Read every value below as a machine-learned estimate of what the stated method would give, not as a calculation or measurement. Some random noise has been added.

The estimated r2SCAN+rVV10 number for the impurity-modified work of separation of the Ni(001)/X2 oxyorthosilicate-type Y2SiO5(001) interface with an amount of F equivalent to 0.62 ML (remark: this method failed a lab check: a work of adhesion's change between two substrates) is 1.26 J/m².
For the binding energy (positive if they attract) (between neutral defects) of Se on O's site next to Zr on Ti's site in anatase TiO2 (I41/amd), estimated HSE yields 0.7 eV.
What does estimated r²SCAN give for the relaxed work of separation of an overlayer of Ga(010) on TiO2(110) (rutile type) with Al at 1.67 monolayer coverage at the buried interface (remark: not checked against measurements)? about 1.49 J/m².
The estimated r²SCAN result for the relaxed separation energy per unit area of an overlayer of W(110) on Fe2P-type Pd2Si(11-21) with 4.7 atoms of H per square nanometre at the buried interface (remark: not checked against measurements) is 2.5 J/m².
Estimated r2SCAN+rVV10 predicts the work of separation for an overlayer of Al3Sc(111) on rutile-type IrO2(100) with B at 9.2 atoms per nm² at the buried interface (remark: this method has passed no lab check, and failed one on pairs that react) to be 4.09 J/m².
Estimated best-site segregation energy for the Ni3Sn4/Ge(110) interface with a single F interstitial (remark: an idealized interface) (estimated r²SCAN): -1.08 eV.
The estimated HSE E_bind (energy cost of separating the pair) for neutral defects for the Zn-N pair (Zn_Si–N_i) in zinc-blende SiGe (an ordered alloy) is about 1.1 eV.
The binding energy (positive if they attract) (between neutral defects) that estimated HSE assigns to Al on Ge's site next to Be on Si's site in zinc-blende SiGe (F-43m, an ordered alloy) is 0.3 eV.
Modelling one Pd atom in an interstitial position trapped by the dopant-decorated vacancy InV in germanium with estimated HSE, one finds that the interstitial trapping energy (energy before capture minus energy after, neutral charge states throughout) is 2.8 eV.
At the estimated r²SCAN level, the dopant segregation energy (positive if the dopant prefers the semiconductor interior to every interface site) for H at an interstitial site at the a-Ho0.7Si0.3O1.41N0.16/Ge(100) interface (remark: an idealized interface; a learned potential made the glass) is -2.5 eV.
The estimated r2SCAN+rVV10 data give the work of separation (relaxed, with the impurity staying on whichever surface gives the lower energy) for FeSi-type CoSi(110) covered first with N at 5.5 atoms per nm² and then with Cu(001) (remark: this method has passed no lab check, and failed one on pairs that react) as 2.5 J/m².
Estimated r²SCAN | Cl at an interstitial site at the interface of NiSi2 on Ge(110) (remark: an idealized interface) | best-site segregation energy | -1.5 eV
When an extra Mn atom between lattice sites at an interface site in the Co (hcp)/Ge(110) stack (remark: an idealized interface) is treated with estimated r²SCAN, the interfacial dopant segregation energy is -3.22 eV.
